Machine-learning estimates, not calculations

| Formula | Functional | Remark | Work of separation [J/m²] |
|---|---|---|---|
| Nd (0001)/YH2 (111) interface | estimated r2SCAN+rVV10 | - | 1.7 |
| Ca (110)/Fe3Si (110) interface | estimated r2SCAN+rVV10 | - | 1.9 |
| Pbca PdSe2(001) on P213 ZrOS(100) | estimated r2SCAN+rVV10 | - | 0.9 |
| interface between Ba (110) and Sr-terminated SrMoO3 (001) (cubic perovskite structure) | estimated r2SCAN+rVV10 | this method has passed no lab check, and failed one on pairs that react | 0.8 |
| TiW (110) [bcc (110)]/TiRe (100) interface | estimated r2SCAN+rVV10 | - | 5.6 |
| I4/m Ti5Te4(110) on Cmcm YGe(111) | estimated r2SCAN+rVV10 | - | 1 |
| LaZn (110)/HfSi2 (021) interface | estimated r2SCAN+rVV10 | - | 2.6 |
| interface between RuAl (110) and MgSiN2 (100) (β-NaFeO2 structure) | estimated r2SCAN+rVV10 | this method failed its lab check | 2.2 |